A fitted model's guesses for known or invented materials.

Calculations on Na2Mn2CrS6 (C2/m) with ML-r2SCAN yield an estimated energy band gap of 0.26 eV.

With ML-HSE06 + spin-orbit coupling, we obtain for the Al0.375Ga0.625As0.0625Sb0.9375/GaAs0.4375Sb0.5625 heterojunction on a (001) GaAs substrate (remark: this method failed a lab check) a CBO (GaAs0.4375Sb0.5625 − Al0.375Ga0.625As0.0625Sb0.9375) of 0.08 eV.

With ML-LDA, we obtain for ZrTi(102) (P4/nmm) a work function Φ of 4.24 eV.

With ML-r²SCAN, quasi-harmonic to first order, we obtain for Mg2Tl2Ni3Pt (P-31m) an average linear CTE at 300 K (r2SCAN) of 17.8 ppm/°C.